# Machine-learning estimates

Calculations on zirconia covered by largely disordered Tl3Ir, with 4.5 interfacial O atoms per nm² with ML-r2SCAN (remark: a learned potential made the glass; this method failed a lab check) yield an effective work function of 4.82 eV. Calculations on the (10-2) surface of YSb3Se6 [P21/m] with ML-r2SCAN+rVV10 yield a surface energy of 0.26 J/m2. With ML-r2SCAN+rVV10, we obtain for the (100) surface plane of SnAg2Se3 [No. 36] a surface energy of 0.24 J/m2. Calculations on orthorhombic Ba2PdF6 (100) covered by half-Heusler lithium zinc nitride (100) with ML-r2SCAN+rVV10 (remark: this method failed a lab check) yield a work of separation of 1.29 J/m². With ML-r2SCAN+U, we obtain for LaSiO3 [No. 14] (remark: without LO-TO splitting) a highest zone-center phonon of 997 cm-1. Calculations on Ir2Cr12ZnTa3 [No. 31] with ML-r2SCAN yield a plasma frequency of 2.12 eV. Calculations on lanthanum barium niobium oxide glass (Ba/(La+Ba+Nb) = 0.34, Nb/(La+Ba+Nb) = 0.29) with ML-r2SCAN (remark: a learned potential made the glass) yield a static dielectric constant of 18.6. With ML-r2SCAN with HSE06's shift, we obtain for SiAlON glass (33.4 at.% Si, 6.4 at.% Al, 27.7 at.% O and 32.5 at.% N) (remark: a learned potential made the glass; this method failed a lab check) a predicted Tauc gap of 5.13 eV. With ML-r2SCAN, we obtain for a neutral As vacancy in SbAsS3 [P-1] (As-rich) a formation energy of 1.55 eV. Calculations on Au5Tl3TiS6 [No. 2] with ML-r2SCAN (remark: without LO-TO splitting) yield a highest zone-center phonon of 420 cm-1. With ML-r2SCAN, we obtain for Bi2Mg2H4Se4O19 [No. 2] a static dielectric constant of 12.0. With ML-r2SCAN+rVV10 with HSE06 band edges, we obtain for a cubic sodium selenide (111)/monoclinic tantalum pentoxide (100) heterostructure a valence offset (film less substrate) of 3.14 eV. With ML-r2SCAN, we obtain for NbIr2B2 [I4/mmm] a predicted band gap of 0.00 eV. Calculations on Hf4ZnGeC2 [P63/mmc] with ML-r2SCAN yield a predicted band gap of 0.00 eV. With ML-r2SCAN, we obtain for Y6Cs5 [No. 123] a formation energy of 0.15 eV/atom. With ML-HSE06, we obtain for PbTi2LaClO6 [No. 15] a predicted band gap of 3.62 eV. With ML-r2SCAN with HSE06 band edges, we obtain for the zirconium carbide/3C-SiC (001) metal-semiconductor junction (remark: this method failed a lab check) an electron barrier of 0.26 eV. Calculations on RuMn3O8 [No. 12] with ML-HSE06 yield a predicted band gap of 1.22 eV. Calculations on Tl2SOF4 [Cmcm] with ML-HSE06 yield an electronic permittivity of 2.99. Calculations on Fe_In in InTm2Na3Se6 [No. 12] with ML-DD-RSH-CAM (remark: further charges may be stable; 4f levels left out) yield a transition level above valence band (0/-1) of 1.10 eV. With ML-r2SCAN+rVV10 with HSE06 band edges, we obtain for a cubic NiMnSb (110)/trigonal lanthanum oxide (0001) Schottky contact (remark: this method failed a lab check) an electron barrier of 2.12 eV. With ML-r2SCAN, we obtain for Sc3CaS4 [No. 65] a formation energy of -2.17 eV/atom. With ML-r2SCAN, we obtain for Rh3Fe8Mn [No. 47] a bulk modulus of 184 GPa. With ML-RPBE, we obtain for the (1-13) surface of InGa3S6 [P-1] an adsorption energy of C by RPBE of 4.40 eV.